Rough figures, taken from calculations and perturbed at random

{"compound": "monoclinic HfO2", "system": "tungsten in place of one hafnium atom paired with a H_i interstitial", "method": "approximate HSE06", "remark": "some electrons of W_Hf–H_i(-2) may be the host's own; some electrons of W_Hf–H_i(-3) may be the host's own", "location of ε(-2/-3) above the valence band edge [eV]": 5.09}